At the ML-DFT-r2SCAN level, a neutral O vacancy in Pb2O3 (C2/c) (O-rich) shows an E_form of 1.34 eV.
According to ML-DFT-r2SCAN, a neutral tin-site vacancy in Cu2Sn (P-62m, no. 189) (Sn-rich conditions) has an E_form of 0.07 eV.
At the ML-DFT-r2SCAN level, a neutral In vacancy in Rh4PdIn5 (P4/mmm) (In-rich) shows an E_form of 1.32 eV.
According to ML-DFT-r2SCAN, a neutral selenium-site vacancy in Li2Se4Si (C2/m, no. 12) (Se-rich conditions) has an E_form of 0.37 eV.
At the ML-DFT-r2SCAN level, a neutral titanium-site vacancy in ordered Zr0.25Ti0.75Au (Pm-3m, no. 221) (Ti-rich conditions) shows an E_form of 1.41 eV.
According to ML-DFT-r2SCAN, a neutral antimony-site vacancy in FeRuSb6 (C2/m, no. 12) (Sb-rich conditions) has an E_form of 2.68 eV.
According to ML-DFT-r2SCAN, a neutral cobalt-site vacancy in AlCo6Ni (P4/mmm, no. 123) (Co-rich conditions) has an E_form of 1.42 eV.
At the ML-DFT-r2SCAN level, a neutral palladium-site vacancy in Bi4Pd3Rh2 (C2/m, no. 12) (Pd-rich conditions) shows an E_form of 0.38 eV.
According to ML-r2SCAN+rVV10, a neutral copper-site vacancy in CdCu2Ge4S10 (I-42d, no. 122) (Cu-rich conditions) has an E_form of 1.17 eV.
According to ML-DFT-r2SCAN, a neutral bismuth-site vacancy in BiSi7Ti4 (P-1, no. 2) (Bi-rich conditions) has an E_form of 0.58 eV.
At the ML-DFT (LDA) level, a neutral O vacancy in BaSrLuAsO6 (Fm-3m) (O-rich) shows an E_form of 4.58 eV.
At the ML-DFT-r2SCAN level, a neutral Hf vacancy in Hf5Ga3 (P63/mcm) (Hf-rich) shows an E_form of 2.72 eV.
According to ML-r2SCAN+rVV10, a neutral bismuth-site vacancy in As2Bi2S3Se3 (Cmc21, no. 36) (Bi-rich conditions) has an E_form of 2.54 eV.
According to ML-DFT-r2SCAN, a neutral antimony-site vacancy in AsBa21Bi6O6Sb2 (P1, no. 1) (Sb-rich conditions) has an E_form of 3.70 eV.
At the ML-DFT-r2SCAN level, a neutral scandium-site vacancy in N6Nb4ScY (Pm-3m, no. 221) (Sc-rich conditions) shows an E_form of 3.69 eV.
According to ML-DFT-r2SCAN, a neutral nitrogen-site vacancy in Ba3InN (C2/m, no. 12) (N-rich conditions) has an E_form of 1.37 eV.